Learned estimates of DFT results for materials that may not exist (not simulated directly)

Zr2AlN (Cmcm); ML-r²SCAN; universal anisotropy factor A_U 0.28
tetragonal InCr4Dy2Si3As2 (P4/mbm); ML-r²SCAN; universal anisotropy factor A_U 0.17
Ba2Ca2BiGaS (I4mm); ML-r2SCAN+rVV10; universal anisotropy factor A_U 0.7
monoclinic Ti2SnH2PdSe4O19 (C2/c); ML-r2SCAN+rVV10; universal anisotropy factor A_U 1.0
Ni4As (P-421c); ML-r²SCAN; universal anisotropy factor A_U 0.24
Sr2GeSi (Amm2); ML-r²SCAN; universal anisotropy factor A_U 0.21
orthorhombic OsLaSi4 (Pbam); ML-r²SCAN; universal anisotropy factor A_U 0.13
tetragonal Al2Ni2La (P-4m2); ML-r²SCAN; universal anisotropy factor A_U 2.1
tetragonal Ti2Nb5V (P-4m2); ML-r²SCAN; universal anisotropy factor A_U 0.8
tetragonal Bi4Sc5Te (I4/m); ML-r2SCAN+rVV10; universal anisotropy factor A_U 1.0
triclinic CsAlSb2W2O11 (P-1); ML-r²SCAN; universal anisotropy factor A_U 2.5
Sn6InO4 (Cmcm); ML-r²SCAN; universal anisotropy factor A_U 1.8
orthorhombic CsGaTe3Pb3S3 (P21212); ML-r2SCAN+rVV10; universal anisotropy factor A_U 0.9
Ti2RuFe3 (P4mm); ML-r²SCAN; universal anisotropy factor A_U 0.14
cubic PdNi4Mo (F-43m); ML-r²SCAN; universal anisotropy factor A_U 0.05
triclinic SnAg6S2F13 (P1); ML-r²SCAN; universal anisotropy factor A_U 2.8
monoclinic PdAuTi2 (P2/c); ML-r²SCAN; universal anisotropy factor A_U 1.4
tetragonal Cu4RhSn5 (P4/nmm); ML-r²SCAN; universal anisotropy factor A_U 0.4
tetragonal Sn5AuLa8 (I-4); ML-r2SCAN+rVV10; universal anisotropy factor A_U 0.4
cubic ytterbium disilicate (Fd-3m); ML-r²SCAN; universal anisotropy factor A_U 0.05
tetragonal ordered Sr4Sb0.5As2.5 (I-4); ML-r2SCAN+rVV10; universal anisotropy factor A_U 0.6
orthorhombic Al2SiSnO7 (Imma); ML-r²SCAN; universal anisotropy factor A_U 0.3
NbCoIrGa (I-4m2); ML-r²SCAN; universal anisotropy factor A_U 2.0
DyNiGa (Pnma); ML-r²SCAN; universal anisotropy factor A_U 1.7